Compound & Method & Intergranular segregation free energy [eV] \\
\hline
technetium in nickel at 450 K & ML-r²SCAN & -0.23 \\
chromium in silver at 550 K & ML-r²SCAN & -0.04 \\
lithium in aluminum at 500 K & ML-r²SCAN & -0.22 \\
F in Ni at 750 K & ML-r²SCAN & -1.43 \\
Ru solute in hcp Co at 650 K & ML-r²SCAN & -0.20 \\
selenium in gold at 900 K & ML-r²SCAN & -0.44 \\
As in Cu at 700 K & ML-r²SCAN & -0.59 \\
nitrogen in nickel at 550 K & ML-r²SCAN & -0.87 \\
rhenium in molybdenum at 400 K & ML-r²SCAN & -0.37 \\
lanthanum in silver at 600 K & ML-r²SCAN & -0.93 \\
bromine in silver at 450 K & ML-r²SCAN & -0.57 \\
calcium in copper at 500 K & ML-r²SCAN & -1.39 \\
nickel in rhodium at 700 K & ML-r²SCAN & -0.21 \\
strontium in silver at 650 K & ML-r²SCAN & -0.89 \\
carbon in tungsten at 500 K & ML-r²SCAN & -2.85 \\
In solute in hcp Co at 700 K & ML-r²SCAN & -0.59 \\
Cl in W at 750 K & ML-r²SCAN & -2.79 \\
zinc in nickel at 900 K & ML-r²SCAN & -0.17 \\
lead in gold at 700 K & ML-r²SCAN & -0.46 \\
chlorine in gold at 700 K & ML-r²SCAN & -0.52 \\
zirconium in nickel at 600 K & ML-r²SCAN & -1.14 \\
tin in aluminum at 550 K & ML-r²SCAN & -0.67 \\
iodine in aluminum at 650 K & ML-r²SCAN & -1.78 \\
nickel in rhodium at 400 K & ML-r²SCAN & -0.20 \\
calcium in ruthenium at 500 K & ML-r²SCAN & -1.18 \\
lithium in titanium at 400 K & ML-r²SCAN & -0.16 \\
Se in hcp Co at 550 K & ML-r²SCAN & -0.72 \\
yttrium in palladium at 650 K & ML-r²SCAN & -0.43 \\
oxygen in tungsten at 600 K & ML-r²SCAN & -3.16 \\
Ca in Pt at 400 K & ML-r²SCAN & -0.92 \\
mercury in nickel at 900 K & ML-r²SCAN & -0.78 \\
Mg in Ir at 600 K & ML-r²SCAN & -0.41 \\